cubic Sc3Au (210) (Pm-3m) | ML-DFT (r2SCAN) | surface energy γ: 1.4 J m-2
Mg3La–3C-SiC(110) interface | ML-DFT (r2SCAN) | energy per unit interface area: 1.5 J m-2